amorphous B52Mg30C18 at 2.477 g/cm³
functional: ML-r²SCAN+rVV10
remark: a learned potential made the glass
E_form: 0.13 eV/atom

Au4Cs3Pt2Rb5 (Cmme), at a temperature of 300 K
functional: ML-r2SCAN
kL (no isotope scattering): 0.303 W/(m K)

hcp Os(0001)/La2Sn2O5(100) [P4_2/m] contact
functional: ML-r²SCAN+rVV10 with HSE06 band edges
remark: this method failed a lab check
n-type Schottky barrier: 1.11 eV

amorphous SiO2/HfO2 with an oxide layer of Bi, at 10.9×10¹⁴ cations/cm²
functional: ML-r2SCAN
remark: a learned potential made the glass; this method failed a lab check; the HfO2 is largely crystalline
threshold voltage shift: -0.719 V

cubic HfN(100)/tetragonal SmSF(001) contact
functional: ML-r²SCAN+rVV10 with HSE06 band edges
remark: this method failed a lab check; 4f levels left out
n-type Schottky barrier: -0.34 eV

Cu2O5Zr (P-1), (101)-oriented surface
functional: ML-r2SCAN
ionization potential (IP): 6.60 eV

N4O3Sc7 (P222)
functional: ML-HSE06
predicted electronic band gap: 0.00 eV

As2Ba2O8Pt (C2/m), (100)-oriented surface, from the bulk band edges
functional: ML-r2SCAN
ionization potential (IP): 4.58 eV

La2Mo3O12 (P2_12_12)
functional: ML-r2SCAN
remark: without LO-TO splitting
highest phonon wavenumber at q = 0 (without LO–TO splitting): 973 1/cm

Fe40Co23B19Al18 glass
functional: ML-r2SCAN
remark: a learned potential made the glass; the modulus is about 15% above a fully relaxed glass's
modulus of elasticity in tension: 169 GPa

amorphous La2O3-CaO (molar ratio 43.9:56.1)
functional: ML-r²SCAN with HSE06's shift
remark: a learned potential made the glass; this method failed a lab check
predicted Tauc bandgap Eg: 4.66 eV

Al2Se3 (Cc), S on Se's site, in the growth that favours it most
functional: ML-r²SCAN with HSE06 band edges
remark: further charges may be stable
formation energy (EF = Eg/2): 0.05 eV